Approximate values from a learned model for real and hypothetical materials (not simulated directly).

- amorphous B60N29Si11 (2.382 g/cm3): ML-r²SCAN+rVV10 (remark: a learned potential made the glass) E 225 GPa
- film of SnSb2Te4 (0001) (R-3m) on Ta2Se (001) (P4/nmm): ML-r²SCAN+rVV10 (remark: this method failed a lab check) interface separation energy 0.39 J m-2
- film of AlGaAs2 (112) (P-4m2) [zincblende (110)] on Cu2CdSiSe4 (110) (Pmn2_1): ML-r²SCAN+rVV10 (remark: this method failed a lab check) interface separation energy 0.57 J m-2
- Pt3Sn (111)/monolayer zirconium diselenide contact: ML-r²SCAN+rVV10 with HSE06 band edges (remark: this method failed a lab check) φ_Bn 0.33 eV
- lead (001)/ilmenite-structured magnesium titanate (0001) interface: ML-r²SCAN+rVV10 (remark: this method failed a lab check) work of interfacial separation per unit area 0.50 J m-2
- amorphous Te45Se32Ge12Sb11: ML-r2SCAN (remark: a learned potential made the glass) dielectric constant κ (static) 23.0
- amorphous SiO2/HfO2 stack with an oxide layer whose cations are 75% gallium and 25% lithium: ML-r2SCAN (remark: a learned potential made the glass; this method failed a lab check; the HfO2 is largely crystalline) threshold voltage shift ΔV_th -0.296 V
- Fe2Se2O9 in #9: ML-HSE06 predicted E_gap 3.86 eV